{"formula": "Ba(110) on NaCl(001)", "xc": "ML-r2SCAN+rVV10", "remark": "this method failed a lab check", "work of separation [J/m²]": 0.2}
{"formula": "Ir(111) on Y2O3(110)", "xc": "ML-r2SCAN+rVV10", "remark": "this method failed a lab check", "work of separation [J/m²]": 1.5}
{"formula": "Pt(001) on NbO(110)", "xc": "ML-r2SCAN+rVV10", "remark": "this method failed a lab check", "work of separation [J/m²]": 4.2}
{"formula": "CoAl(110) on AlPO4(10−12) (berlinite structure)", "xc": "ML-r2SCAN+rVV10", "remark": "this method failed a lab check", "work of separation [J/m²]": 0.7}
{"formula": "Cu(001) on SnO2-ended BaSnO3(001) (cubic perovskite structure)", "xc": "ML-r2SCAN+rVV10", "remark": "this method failed a lab check", "work of separation [J/m²]": 1.7}
{"formula": "Tl(0001) on MoN(10−10) (δ-MoN structure)", "xc": "ML-r2SCAN+rVV10", "remark": "this method failed a lab check", "work of separation [J/m²]": 1.0}
{"formula": "Cu(111) on VN(001) (rock salt structure)", "xc": "ML-r2SCAN+rVV10", "remark": "this method failed a lab check", "work of separation [J/m²]": 1.8}
{"formula": "CuAu(101) on GeO2(100) (rutile structure)", "xc": "ML-r2SCAN+rVV10", "remark": "this method failed a lab check", "work of separation [J/m²]": 0.6}
{"formula": "Rh(111) on WB(110)", "xc": "ML-r2SCAN+rVV10", "remark": "this method failed a lab check", "work of separation [J/m²]": 4.6}
{"formula": "Sb(0001) on CaTiO3(100)", "xc": "ML-r2SCAN+rVV10", "remark": "this method failed a lab check", "work of separation [J/m²]": 0.3}
{"formula": "Ti(0001) on NiSi(111)", "xc": "ML-r2SCAN+rVV10", "remark": "this method failed a lab check", "work of separation [J/m²]": 4.5}
{"formula": "Rh(001) on Ti2N(110)", "xc": "ML-r2SCAN+rVV10", "remark": "this method failed a lab check", "work of separation [J/m²]": 4.9}